Learned estimates of DFT results for real and hypothetical materials:

According to ML-r2SCAN meta-GGA, LaP<sub>2</sub>PaTe (No. 107) has a m<sub>h</sub>* (ab plane) of 0.46 m_e.